Estimates from a network trained on simulations for known or invented materials (not simulated directly).

| Compound | Space group | Case | Method | Remark | Result |
|---|---|---|---|---|---|
| melt-quenched amorphous Si34.1Zr1.1O53.8N11 | - | - | ML-r2SCAN+rVV10 | a learned potential made the glass | ΔE_f -2.59 eV/atom |
| Ba3SbN | P63/mmc | K on Ba's site | ML-HSE06 | further charges may be stable | charge-state transition level (+/0) referenced to the VBM 0.01 eV |
| melt-quenched amorphous zinc indium aluminum oxide (Zn0.5In0.33Al0.17O1.25) | - | - | ML-r2SCAN+rVV10 | a learned potential made the glass | ΔE_f -1.93 eV/atom |
| ML phosphorene/Ir (111) | - | - | ML-r2SCAN+rVV10 | - | unrelaxed work of adhesion 3.42 J/m2 |
| Y2Cr7N9 | R-3 | - | ML-r2SCAN, quasi-harmonic to first order | - | α_V/3 at 300 K (r2SCAN) 6.3 10⁻⁶/K |
| Cmcm BaPd(010) on P41212 MgAs4(100) | - | - | ML-r2SCAN+rVV10 with HSE06 band edges | this method failed a lab check | n-type SBH 0.59 eV |
| Al2RuVO6 | P1 | - | ML-r2SCAN+U+rVV10 | - | G-modulus 112 GPa |
| junction between KNbO3 and KTa0.25Nb0.75O3, pseudomorphic on SrZrO3(001) | - | - | an ML model of a dielectric-dependent hybrid with spin–orbit coupling | this method failed a lab check | conduction-band offset (KTa0.25Nb0.75O3 minus KNbO3) 0.06 eV |